At the ML-r²SCAN+rVV10 level, amorphous Te-As-Sb (33 at.% As and 7 at.% Sb, balance Te) (remark: a learned potential made the glass) shows a density of 5.52 g/cm³.
According to ML-r²SCAN+rVV10, amorphous boron silicon aluminum germanium oxide (Si/(B+Si+Al+Ge) = 0.28, Al/(B+Si+Al+Ge) = 0.19, Ge/(B+Si+Al+Ge) = 0.19) (remark: a learned potential made the glass) has a density of 2.53 g/cm³.